# Surrogate-model predictions for real and hypothetical materials (not first-principles results)

[ML-r2SCAN+rVV10] In2NpS3 (space group P63mc): mh* = 0.58 m_e